Values estimated by a neural network for materials that may not exist.

Calculations on In2CrTe2 (R-3m) with ML-r²SCAN+rVV10 yield a cohesive energy of the solid of 3.1 eV per atom.

With ML-r²SCAN+rVV10 and r²SCAN, we obtain for Cs2BiSb (P21/c) a hole polaron coupling constant (Froehlich alpha) of 2.0.

Calculations on calcium yttrium lithium selenide (CaYLiSe₃) (P2₁/m, No. 11) with ML-r²SCAN+rVV10 yield a vibrational free energy at 100 K of 27 meV atom⁻¹.

Calculations on CuF₆Te (C2/c, No. 15) with ML-r²SCAN shifted to the HSE06 gap yield a n(589 nm) of 1.8.